Machine-learning estimates, not calculations

Formula	Symmetry	System	Theory	Remark	Result
alpha-Al2O3	R-3c	Be on Al's site next to S on O's site	ML-predicted HSE06	shallow levels aren't counted	ε(+1/0) − Ev 2.25 eV
hafnium zirconate (HfZrO4)	Pc	Na_i–C_O, an ordered alloy	ML-predicted HSE06	shallow levels aren't counted	Ec − ε(+5/+3) 2.83 eV